{"compound": "LaTa2Ir2", "space_group": "I4/mmm", "method": "ML-r²SCAN", "elastic shear modulus [GPa]": 56}
{"compound": "BaAu₃GaS₄", "space_group": "P1̄", "method": "ML-r²SCAN", "elastic shear modulus [GPa]": 10.2}
{"compound": "Cs₈K₈Sr₁₅TcCl₄₈", "space_group": "P1", "method": "ML-r²SCAN+rVV10", "elastic shear modulus [GPa]": 9.1}
{"compound": "Cu₃Ga₃Al₂P₂S₆", "space_group": "I4̄3m", "method": "ML-r²SCAN+rVV10", "elastic shear modulus [GPa]": 41.6}
{"compound": "ZnBe2", "space_group": "P-3m1", "method": "ML-r²SCAN", "elastic shear modulus [GPa]": 72}
{"compound": "SmFe₂Pb", "space_group": "P6₃/mmc", "method": "ML-r²SCAN", "elastic shear modulus [GPa]": 35.6}
{"compound": "La8Pd3Se", "space_group": "R-3m", "method": "ML-r²SCAN+rVV10", "elastic shear modulus [GPa]": 11.8}
{"compound": "YTeI", "space_group": "Pnma", "method": "ML-r²SCAN", "elastic shear modulus [GPa]": 10.1}
{"compound": "BaBe₃RhCl₆F₅", "space_group": "P2₁2₁2₁", "method": "ML-r²SCAN", "elastic shear modulus [GPa]": 12.7}
{"compound": "Hf₄NbN₅", "space_group": "R3̄m", "method": "ML-r²SCAN", "elastic shear modulus [GPa]": 162}
{"compound": "Cs₂H₃AsSeO₈", "space_group": "P1̄", "method": "ML-r²SCAN+U", "elastic shear modulus [GPa]": 8.0}
{"compound": "Fe2Co3Te", "space_group": "P63/m", "method": "ML-PBEsol", "elastic shear modulus [GPa]": 48.5}
{"compound": "Ti4VCo3", "space_group": "Pmmm", "method": "ML-r²SCAN", "elastic shear modulus [GPa]": 78}
{"compound": "Ti₇Zn₂₈Cu₁₄GeW₂", "space_group": "P3m1", "method": "ML-r²SCAN", "elastic shear modulus [GPa]": 59}
{"compound": "In2HfCl6", "space_group": "R-3", "method": "ML-r²SCAN+rVV10", "elastic shear modulus [GPa]": 7.2}
{"compound": "BaSiOF₄", "space_group": "Pbcm", "method": "ML-r²SCAN", "elastic shear modulus [GPa]": 31.2}
{"compound": "RbCuBr₃", "space_group": "I4/mcm", "method": "ML-r²SCAN", "elastic shear modulus [GPa]": 9.7}
{"compound": "Cd₅O₂I₆", "space_group": "C2/m", "method": "ML-r²SCAN+rVV10", "elastic shear modulus [GPa]": 10.9}
{"compound": "Li₃Ni₆Cu₃Si₄", "space_group": "F4̄3m", "method": "ML-r²SCAN", "elastic shear modulus [GPa]": 64}
{"compound": "MnIn₃C₄O₈F₄", "space_group": "P2₁/c", "method": "ML-r²SCAN", "elastic shear modulus [GPa]": 17.7}
{"compound": "Al7PMo12O48", "space_group": "P1", "method": "ML-r²SCAN", "elastic shear modulus [GPa]": 34.7}
{"compound": "HgPdSi₃Se", "space_group": "P2₁", "method": "ML-PBEsol", "elastic shear modulus [GPa]": 33.9}
{"compound": "LiV2B3", "space_group": "P-4m2", "method": "ML-r²SCAN", "elastic shear modulus [GPa]": 123}
{"compound": "Au3As2Te6", "space_group": "R3", "method": "ML-r²SCAN+rVV10", "elastic shear modulus [GPa]": 12.4}